Estimates, from a fitted model

# ML-estimated formation enthalpy [eV/atom]; ML-estimated melting point [K]; ML-estimated volume per atom [Å³]; ML-estimated thermal conductivity κ [W/(m K)]
GdCo<sub>0.92</sub>Fe<sub>0.08</sub>O<sub>2.968</sub> | -2.60 1978 10.68 4.75
MoBi<sub>6</sub>O<sub>12</sub> | -1.41 1159 15.60 0.97
TaIn3 | 0.03 1381 21.1 7.4
Y<sub>2</sub>SeO<sub>2</sub> | -3.57 2341 17.14 8.2
aluminum chloride AlCl₄ [C2/m] | -1.58 313 27.2 1.84
Dy<sub>2</sub>SiBr<sub>2</sub>O<sub>4</sub> | -3.24 1706 17.15 2.22
NiB<sub>2</sub>H<sub>8</sub> | -0.02 416 8.59 4.43
monoclinic Ca<sub>2</sub>SO<sub>3</sub> [P2<sub>1</sub>/c, monoclinic] | -2.68 1521 14.42 3.40
Na<sub>2</sub>Te<sub>2</sub> (sodium ditelluride) | -0.80 820 32.0 0.98
Zr2Fe3Cl14 | -1.61 736 24.8 1.07
YCsF<sub>4</sub> | -3.98 1190 18.49 1.89
InCl3 | -1.40 681 26.5 1.69
Rb<sub>2</sub>BPCl<sub>7</sub> | -1.44 477 28.3 0.60
B<sub>4</sub>SiO<sub>8</sub> | -2.78 1162 10.03 7.4
Zr<sub>0.75</sub>Hf<sub>0.25</sub>B<sub>2</sub> | -1.07 3465 10.13 104
Ba<sub>4</sub>OSi<sub>4</sub> | -1.02 1408 29.7 0.94
ZnLiF<sub>3</sub> | -2.86 1024 10.26 3.65
Sr(HO)2 | -2.01 1016 11.96 8.1
Eu<sub>2</sub>Nd<sub>2</sub>As<sub>2</sub>O<sub>11</sub> | -2.95 1864 13.58 3.85
Pd<sub>4</sub>Hf | -0.69 1922 15.38 42.5
Cs2NaAuBr6 | -1.29 696 35.1 0.410
LuBrS | -2.24 1633 27.6 3.11
Ti<sub>0.96</sub>V<sub>0.21</sub>La<sub>0.03</sub>Cr<sub>1.8</sub> | -0.04 1741 14.00 22.7
ErKCs<sub>2</sub>Cl<sub>6</sub> | -2.51 1142 33.8 0.78